Neural-network predictions for real and hypothetical materials (not calculations)

Within ML-r²SCAN with HSE06 band edges, a Cr-on-Y antisite (Cr_Y) in Y2CrTiO6 [P21/c] (at the defect's most favorable μ limit) (remark: further charges may be stable) is found to have a formation energy for E_F in the middle of the band gap of 1.37 eV.
Within an ML model of the study of a defect (r²SCAN, against HSE06's band edges), Cd on Mg's site in Mg6Si2Sn3GeP12 [P4/nmm] (remark: further charges may be stable) is found to have an E_f(defect) at E_F = (E_V + E_C)/2 for the most favorable chemical potentials of 0.02 eV.